trigonal Pr2O3 (0001) on cuprite Cu2O (111) by ML-r2SCAN+rVV10 with HSE06 band edges (remark: 4f levels left out) -> Ev(Pr2O3) - Ev(Cu2O) -1.90 eV
orthorhombic Ag2SiO3 (011) on cubic BaSnO3 (110) by ML-r2SCAN+rVV10 with HSE06 band edges -> Ev(Ag2SiO3) - Ev(BaSnO3) 1.00 eV
β-PbF2 (110) on hexagonal WSe2 (0001) by ML-r2SCAN+rVV10 with HSE06 band edges -> Ev(PbF2) - Ev(WSe2) -2.05 eV
cubic ZnSe (110) on tetragonal Ba3SiO5 (001), coincidence cell 3 by ML-r2SCAN+rVV10 with HSE06 band edges -> Ev(ZnSe) - Ev(Ba3SiO5) -0.39 eV
F-43m CuCl(110) on P4mm BaTiO3(110) by ML-r2SCAN+rVV10 with HSE06 band edges -> Ev(CuCl) - Ev(BaTiO3) 2.12 eV
trigonal SiO2 (10-10) on hexagonal MoTe2 (0001) by ML-r2SCAN+rVV10 with HSE06 band edges -> Ev(SiO2) - Ev(MoTe2) -4.14 eV
P-4m2 InGaP2(100) [zincblende (110)] on Imma Zn2SnO4(010) [spinel (110)], fit 2 by ML-r2SCAN+rVV10 with HSE06 band edges -> Ev(InGaP2) - Ev(Zn2SnO4) 1.84 eV
I-4 ZnGa2Se4(100) on P4/nmm PbBrF(001) by ML-r2SCAN+rVV10 with HSE06 band edges -> Ev(ZnGa2Se4) - Ev(PbBrF) 0.66 eV
rock-salt KF (100) on zinc-blende ZnTe (110) by ML-r2SCAN+rVV10 with HSE06 band edges -> Ev(KF) - Ev(ZnTe) -3.76 eV
cubic ZnSe (100) on orthorhombic Sr2Ge (100) by ML-r2SCAN+rVV10 with HSE06 band edges -> Ev(ZnSe) - Ev(Sr2Ge) -1.23 eV
tetragonal Cs2HgO2 (001) on tetragonal Ba2TiSi2O8 (100) by ML-r2SCAN+rVV10 with HSE06 band edges -> Ev(Cs2HgO2) - Ev(Ba2TiSi2O8) 2.55 eV
δ-ZnCl2 (010) on zircon-type HfSiO4 (100) by ML-r2SCAN+rVV10 with HSE06 band edges -> Ev(ZnCl2) - Ev(HfSiO4) 0.86 eV
4H-CdBr2 (0001) [4H polytype] on cubic CdS (111)A by ML-r2SCAN+rVV10 with HSE06 band edges -> Ev(CdBr2) - Ev(CdS) -2.33 eV
F-43m YPtSb(110) on P-4m2 AlGaAs2(112) [zincblende (110)], fit 4 by ML-r2SCAN+rVV10 with HSE06 band edges -> Ev(YPtSb) - Ev(AlGaAs2) 1.04 eV
α-Al4SiC4 (10-10) on perovskite LaLuO3 (001) by ML-r2SCAN+rVV10 with HSE06 band edges -> Ev(Al4SiC4) - Ev(LaLuO3) 2.45 eV
trigonal HfSe2 (0001) on monoclinic Sc2Si2O7 (010) by ML-r2SCAN+rVV10 with HSE06 band edges -> Ev(HfSe2) - Ev(Sc2Si2O7) 1.06 eV
rhombohedral InGaZnO4 (11-20) on cubic CdF2 (111) by ML-r2SCAN+rVV10 with HSE06 band edges -> Ev(InGaZnO4) - Ev(CdF2) 2.42 eV
monoclinic ScTaO4 (110) on hexagonal CuAlO2 (10-10), coincidence cell 2 by ML-r2SCAN+rVV10 with HSE06 band edges -> Ev(ScTaO4) - Ev(CuAlO2) -2.33 eV
tetragonal CuInSe2 (101) on cuprite Cu2O (110) by ML-r2SCAN+rVV10 with HSE06 band edges -> Ev(CuInSe2) - Ev(Cu2O) 0.10 eV
hexagonal CdS (0001)B on orthorhombic MoO3 (100) by ML-r2SCAN+rVV10 with HSE06 band edges -> Ev(CdS) - Ev(MoO3) 2.52 eV
orthorhombic BaCu2Se2 (001) on tetragonal AgAlSe2 (101) by ML-r2SCAN+rVV10 with HSE06 band edges -> Ev(BaCu2Se2) - Ev(AgAlSe2) 0.86 eV
P42/mnm MgF2(101) on F-43m BP(111)B by ML-r2SCAN+rVV10 with HSE06 band edges -> Ev(MgF2) - Ev(BP) -5.29 eV
Fm-3m YN(100) on Pn-3m Cu2O(111) by ML-r2SCAN+rVV10 with HSE06 band edges -> Ev(YN) - Ev(Cu2O) 0.23 eV
tetragonal ZnF2 (101) on chalcopyrite CuAlTe2 (001) by ML-r2SCAN+rVV10 with HSE06 band edges -> Ev(ZnF2) - Ev(CuAlTe2) -4.08 eV
orthorhombic BiInO3 (010) on tetragonal TlInTe2 (100) by ML-r2SCAN+rVV10 with HSE06 band edges -> Ev(BiInO3) - Ev(TlInTe2) -1.78 eV
Cmcm Ca3VN3(010) on P42/nmc HfO2(100) by ML-r2SCAN+rVV10 with HSE06 band edges -> Ev(Ca3VN3) - Ev(HfO2) 3.03 eV
monoclinic HfS3 (001) on cubic NaBr (110), coincidence cell 2 by ML-r2SCAN+rVV10 with HSE06 band edges -> Ev(HfS3) - Ev(NaBr) 0.22 eV
Fm-3m MgO(100) on Pm-3m KMgF3(100) by ML-r2SCAN+rVV10 with HSE06 band edges -> Ev(MgO) - Ev(KMgF3) 3.33 eV
orthorhombic BaCl2 (001) on rhombohedral GeSb2Te4 (0001) by ML-r2SCAN+rVV10 with HSE06 band edges -> Ev(BaCl2) - Ev(GeSb2Te4) -2.49 eV
trigonal BaMg2P2 (0001) on zinc-blende ZnTe (110) by ML-r2SCAN+rVV10 with HSE06 band edges -> Ev(BaMg2P2) - Ev(ZnTe) -0.23 eV
orthorhombic CoAsS (120) on monoclinic ScNbO4 (11-1) by ML-r2SCAN+rVV10 with HSE06 band edges -> Ev(CoAsS) - Ev(ScNbO4) 2.66 eV
orthorhombic KNbO3 (010) on hexagonal MoTe2 (0001), coincidence cell 2 by ML-r2SCAN+rVV10 with HSE06 band edges -> Ev(KNbO3) - Ev(MoTe2) -2.54 eV